Machine-learning estimates, not calculations

According to surrogate HSE06, La on Hf's site next to interstitial N in monoclinic HfO2 (P21/c) (remark: shallow levels aren't counted) has a donor level (+1/0) above E_v of 2.13 eV.